Machine-learning estimates, not calculations

## zircon-type ZrSiO4, Ga at the Si position adjacent to vanadium at an interstitial site
ML-estimated HSE06 results
pairing energy for (Ga_Si–vanadium_i)^+1 from Ga_Si^-1 + vanadium_i^+2 (energy released on pairing): 1.16 eV

## rutile SnO2 (P42/mnm), interstitial H next to interstitial N
surrogate HSE06 results
pairing energy for neutral pair from neutral constituents (energy released on pairing): 2.06 eV

## bixbyite indium oxide, Ca at the In position adjacent to N at the O position
ML-predicted HSE06 results
pairing energy for neutral pair from neutral constituents (energy released on pairing): 1.44 eV

## ordered Hf0.5Zr0.5O2 (Pc), Al at the Hf position adjacent to Sr at the Zr position, atomically ordered alloy
ML-predicted HSE06 results
pairing energy for (Al_Hf–Sr_Zr)^+1 from Al_Hf^0 + Sr_Zr^+1 (energy released on pairing): 1.46 eV

## molybdenite (molybdenum disulfide) (P63/mmc), Na at the Mo position adjacent to Si at the Mo position
ML-estimated HSE06 results
pairing energy for Fermi level in the middle of the gap (energy released on pairing): 0.89 eV

## IGZO (P2/m), Fe at the Zn position adjacent to Li at an interstitial site, atomically ordered alloy
ML-HSE06 results
pairing energy for (Fe_Zn–Li_i)^+1 from Fe_Zn^0 + Li_i^+1 (energy released on pairing): 0.1 eV

## rutile germanium dioxide (P42/mnm), Cl at the O position adjacent to N at the O position
estimated HSE06 results
pairing energy for neutral pair from neutral constituents (energy released on pairing): 2.18 eV

## 4H-silicon carbide, B at the Si position adjacent to Mn at the C position
ML-predicted HSE06 results
pairing energy for neutral pair from neutral constituents (energy released on pairing): 3.41 eV

## beta-Ga2O3 (C2/m), C on O's site next to interstitial Fe
surrogate HSE06 results
pairing energy for (C_O–Fe_i)^+4 from C_O^+3 + Fe_i^+1 (energy released on pairing): -0.42 eV

## diamond-cubic germanium, Ga on a lattice site adjacent to Na at an interstitial site
ML-estimated HSE06 results
pairing energy for Fermi level at the valence band maximum (energy released on pairing): 0.4 eV

## c-boron nitride, S at the N position adjacent to Li at an interstitial site
ML-estimated HSE06 results
pairing energy for (S_N–Li_i)^+2 from S_N^+1 + Li_i^+1 (energy released on pairing): -0.92 eV

## HfO2 (Pca21), Be on Hf's site next to In on Hf's site
ML-estimated HSE06 results
pairing energy for Fermi level at the conduction band minimum (energy released on pairing): -0.07 eV

## silicon-I, Cl at an interstitial site adjacent to Li at an interstitial site
ML-predicted HSE06 results
pairing energy for (Cl_i–Li_i)^+1 from Cl_i^0 + Li_i^+1 (energy released on pairing): 0.36 eV

## wurtzite gallium nitride (P63mc), Na at the Ga position adjacent to Cl at an interstitial site
ML-HSE06 results
pairing energy for (Na_Ga–Cl_i)^0 from Na_Ga^-1 + Cl_i^+1 (energy released on pairing): 1.56 eV

## theta-alumina, Fe at the Al position adjacent to N at the O position
ML-HSE06 results
pairing energy for neutral pair from neutral constituents (energy released on pairing): 0.6 eV

## hafnon (hafnium silicate), Zr at the Si position adjacent to H at an interstitial site
ML-HSE06 results
pairing energy for Fermi level at the valence band maximum (energy released on pairing): 0.02 eV